Formula; Symmetry; System; Method; Remark; Result
MgGeP2; I-42d, tetragonal; Al replacing Ge (Al_Ge), optimal growth conditions for forming the defect; ML-r²SCAN with HSE06 band edges; further charges may be stable; E_f(q = 0, EF = E_VBM) 1.38 eV
UNiAg; P-62m, hexagonal; -; ML-r2SCAN; -; spin-orbit-corrected formation energy per atom -0.02 eV per atom